Machine-learning estimates, not calculations

Formula	System	Theory	Binding energy (positive if they attract) (C_N(-1) + P_N(-2) → C_N–P_N(-3)) [eV]
beta-silicon nitride	P-C pair (P_N–C_N)	ML-predicted hybrid DFT (HSE06)	-0.61